Values estimated by a neural network for known or invented materials:

MgTiGa₂ (Fm3̄m, no. 225) was studied in ML-DFT (r2SCAN), where its reflectance (550 nm) equals 51.6 %.
Y₁₂Ni₅In (Immm, no. 71) was studied in ML-DFT (r2SCAN), where its reflectance (550 nm) equals 53.0 %.
TbMgIn (P6̄2m, no. 189) was studied in ML-DFT (r2SCAN), where its reflectance (550 nm) equals 60.1 %.
NbNi31 (I4/mmm) was studied in ML-DFT (r2SCAN), where its reflectance (550 nm) equals 66.7 %.
Mg2CaPd4Sn3 (Pmma) was studied in ML-DFT (r2SCAN), where its reflectance (550 nm) equals 57.2 %.
Ir₅Rh (C2/m, no. 12) was studied in ML-DFT (r2SCAN), where its reflectance (550 nm) equals 76.6 %.
NbAl₂Pt₄Rh₂ (P2₁/c, no. 14) was studied in ML-DFT (r2SCAN), where its reflectance (550 nm) equals 57.3 %.
Within ML-DFT (r2SCAN), SrRh4Ga2Ge4 (P3) is found to have a reflectance (550 nm) of 51.1 %.
Y₃Ni₂Ga₃ (Cmcm, no. 63) was studied in ML-DFT (r2SCAN), where its reflectance (550 nm) equals 51.5 %.
Within ML-DFT (r2SCAN), YMgZr (P6₃/mmc, no. 194) is found to have a reflectance (550 nm) of 57.9 %.
ordered Ta₀.₅Nb₁.₅Ir (Cmmm, no. 65) was studied in ML-DFT (r2SCAN), where its reflectance (550 nm) equals 64.3 %.
Mg₄Pd₂ZrZn (R3̄m, no. 166) was studied in ML-DFT (r2SCAN), where its reflectance (550 nm) equals 60.4 %.
YCoIn (P6̄2m, no. 189) was studied in ML-DFT (r2SCAN), where its reflectance (550 nm) equals 53.1 %.
GaGeIr₃Pd₃ (P1, no. 1) was studied in ML-DFT (r2SCAN), where its reflectance (550 nm) equals 60.6 %.
CaLa3Mn2As2Pd2 (P2/m) was studied in ML-DFT (r2SCAN), where its reflectance (550 nm) equals 39.9 %.
Within ML-DFT (r2SCAN), Pt₃Ga (Pm3̄n, no. 223) is found to have a reflectance (550 nm) of 64.2 %.
Within ML-DFT (r2SCAN), YGa₂PPd₅Au (Cm, no. 8) is found to have a reflectance (550 nm) of 51.1 %.
IrMn3Al4 (P4/mmm) was studied in ML-DFT (r2SCAN), where its reflectance (550 nm) equals 50.1 %.
Within ML-DFT (r2SCAN), Sr₂Ag₆P₅ (I4/mmm, no. 139) is found to have a reflectance (550 nm) of 36.1 %.
Ca₂Rh₅Sb₄ (Fmmm, no. 69) was studied in ML-DFT (r2SCAN), where its reflectance (550 nm) equals 47.6 %.
InGa2Ge4 (Cmmm) was studied in ML-DFT (r2SCAN), where its reflectance (550 nm) equals 61.9 %.
Zr₁₁Sc₆IrPd₉ (P2₁/c, no. 14) was studied in ML-DFT (r2SCAN), where its reflectance (550 nm) equals 53.7 %.
TiV₃C₄ (Pm3̄m, no. 221) was studied in ML-DFT (r2SCAN), where its reflectance (550 nm) equals 48.6 %.
Y₅ZnSb₃ (P6₃/mcm, no. 193) was studied in ML-r2SCAN+rVV10, where its reflectance (550 nm) equals 37.0 %.